# Approximate values from a learned model (not calculations)

Compound; Space group; Functional; Phonon zero-point energy E_ZP [meV per atom]
YCrIrO6; P-31c; ML-r2SCAN+U; 68.9
BeZn₃S₄; I4̄2m, #121; ML-r2SCAN; 47.8
CaGaIrO6; P-31c; ML-r2SCAN; 66.1
stannite SnBeCu₂S₄; -; ML-r2SCAN; 44.4
Mg₆Ca₄CsSb₅As₂; P1̄, #2; ML-r2SCAN+rVV10; 28.8
RhIr₃V₄S₄; P3, #143; ML-r2SCAN; 43.6
MnTeO₃; P2₁/c, #14; ML-r2SCAN+U; 58.3
BaAu2SnOS3; P1; ML-r2SCAN+rVV10; 35.7
InCoCa; Pnma, #62; ML-r2SCAN; 25.9
Ta₃Sr₅S₁₂; P6̄2m, #189; ML-r2SCAN; 35.0
Mg₁₇Sr₂; P6₃/mmc, #194; ML-r2SCAN; 31.1
MnHg2AsPO7; I4mm; ML-r2SCAN+U; 70.1
Cr₂Ca₃O₇; Cmc2₁, #36; ML-r2SCAN+U; 64.5
RuCo₈Se₈; Fm3̄m, #225; ML-r2SCAN; 36.9
ZrBr4; C2/c; ML-r2SCAN; 22.0
Ba₉Sb₃N₂; P3̄m1, #164; ML-r2SCAN; 18.6
Nb₂O₅; Cmcm, #63; ML-r2SCAN; 71.7
K₂GeF₆; P3̄m1, #164; ML-r2SCAN; 49.9
SnGeCu₂O₆; P2₁/c, #14; ML-r2SCAN+U; 69.0
Na4Ti5O12; P-3; ML-r2SCAN+rVV10; 66.1
CuHfPb₂O₅; Cmc2₁, #36; ML-r2SCAN; 50.3
LiAlSi₂₈Au₂₁; P2₁/m, #11; ML-r2SCAN; 39.3
KRbNi2P2Se8; P21/m; ML-r2SCAN+rVV10; 31.3
Ag2CuSbTe4; I-42m; ML-r2SCAN+rVV10; 19.1